# Properties predicted by machine learning for known or invented materials

Cr3O4 [I4_1md, #109] by ML-r2SCAN+U => elastic shear modulus 85 GPa